Surrogate-model predictions

Ho(10-10) grown on BaMg$_2$As$_2$(0001) by ML-estimated r2SCAN+rVV10 (remark: this method failed a lab check: work of separation) -> interfacial work of separation 1.5 J/m2
P6/mmm YbSi2(11-20) on P21/m Ir4Si5(10-1) by ML-estimated r2SCAN+rVV10 -> interfacial work of separation 2.36 J/m2
Sr$_2$Ru$_3$O$_{10}$(10-1) grown on BaO$_2$(001) by ML-estimated r2SCAN+rVV10 (remark: this method failed a lab check: work of separation) -> interfacial work of separation 0.66 J/m2
Mo$_5$Ge$_3$(110) grown on NbRu(111) by ML-estimated r2SCAN+rVV10 -> interfacial work of separation 4.21 J/m2
PdHg(101) grown on Bi$_2$O$_2$Se(101) by ML-estimated r2SCAN+rVV10 (remark: this method failed a lab check: work of separation) -> interfacial work of separation 0.72 J/m2
YPtSb(110) grown on Ca$_3$GeO(121) by ML-estimated r2SCAN+rVV10 -> interfacial work of separation 1.58 J/m2
Ti$_8$Se$_3$(20-1) grown on PtSn(10-10) by ML-estimated r2SCAN+rVV10 -> interfacial work of separation 3.4 J/m2
ZrMo$_2$(111) grown on Ta$_4$AlC$_3$(0001) by ML-estimated r2SCAN+rVV10 -> interfacial work of separation 5.98 J/m2
I4/mcm Ir3Si(001) on Fd-3m MgSc2S4(100) by ML-estimated r2SCAN+rVV10 (remark: this method failed a lab check: work of separation) -> interfacial work of separation 1.94 J/m2
NbRuSb(110) grown on GaS(0001) by ML-estimated r2SCAN+rVV10 -> interfacial work of separation 0.67 J/m2
TiSb$_2$(101) grown on Mo(100) by ML-estimated r2SCAN+rVV10 -> interfacial work of separation 3.59 J/m2
InP(111)B grown on Cs$_2$O(0001) by ML-estimated r2SCAN+rVV10 -> interfacial work of separation 0.39 J/m2
K$_3$As(10-11) grown on NiO(100) by ML-estimated r2SCAN+rVV10 -> interfacial work of separation 0.52 J/m2
SmRh(111) grown on Tm$_2$O$_2$S(0001) by ML-estimated r2SCAN+rVV10 (remark: this method failed a lab check: work of separation) -> interfacial work of separation 1.95 J/m2
cubic TaN(100) grown on LiO(10-10) by ML-estimated r2SCAN+rVV10 (remark: this method failed a lab check: work of separation) -> interfacial work of separation 4.52 J/m2
Pm-3m TbMg(100) on Fm-3m LaS(100) by ML-estimated r2SCAN+rVV10 -> interfacial work of separation 1.31 J/m2